Estimated by a model fitted to DFT

Crystal  Symmetry  System  Method  Remark  Result
monoclinic HfO2  P21/c  Mn atom occupying a Hf site next to an O_i interstitial  ML-estimated HSE06  shallow levels aren't counted  +1/0 charge-state transition energy above the VBM 1.13 eV
θ-Al2O3  -  Ba substituting for Al as a nearest neighbour of one K atom in an interstitial position  ML-estimated HSE06  shallow levels aren't counted  thermodynamic +2/+1 level above the valence band 0.68 eV